README: all listed values are machine-learned estimates of what the stated method would give and should not be cited as calculations or measurements. Some random noise has been added.

The ML-r²SCAN result for the solute segregation energy (energy with the dopant at its preferred interface site less that with it in the semiconductor) of a single Cl interstitial in the interfacial region of CuAl2/Si (001) (remark: an idealized interface) is about -4.15 eV.
ML-r²SCAN interfacial segregation energy for In on the Si sublattice sitting between the TiPt8 (relaxed from COD 1522696) film and the Si (110) surface (remark: an idealized interface): about -1.7 eV.
Checked the ML-r²SCAN segregation energy (minimum dopant energy over interface sites minus its energy within the semiconductor) for an interstitial Na atom at the interface of Ni2Ga3 on Si (110) (remark: an idealized interface) and got about -1.6 eV.
The ML-r²SCAN number for the interface segregation energy of the N_Si substitutional defect at the plane of contact between a-SiO2 and Si (001) (remark: an idealized interface; a learned potential made the glass) is -2.3 eV.
Entry for the NbGe2/Si (001) interface with substitutional Al on the Si site (remark: an idealized interface): ML-r²SCAN interface segregation energy (referenced to the dopant inside the semiconductor, negative if the best interface site attracts it) = about -1.3 eV.
ML-r²SCAN segregation energy per atom (most stable interface position minus a position inside the semiconductor) for Ge occupying one Si site at the interface that Si (001) forms with NbN (remark: an idealized interface): about -0.1 eV.
For a system consisting of an interface between Y and Si (001) containing the Co interstitial (remark: an idealized interface), the ML-r²SCAN interface segregation energy (lowest-energy interface site minus semiconductor bulk site) is -2.9 eV.
For Mn at an interstitial site where TiIr meets Si (001) (remark: an idealized interface), ML-r²SCAN gives the segregation energy (energy change on moving the dopant from inside the semiconductor to its most stable interface site) as -2.61 eV.
For an extra Cu atom between lattice sites placed at the TiSi-on-SiGe (110) interface (remark: an idealized interface), the interfacial dopant segregation energy expected from ML-r²SCAN is about -1.54 eV.
In the ML-r²SCAN description of IrGa on SiGe (110) with Bi occupying one Si site at the interface (remark: an idealized interface), the segregation energy (negative when the best interface site is more stable than a site inside the semiconductor) is -0.6 eV.
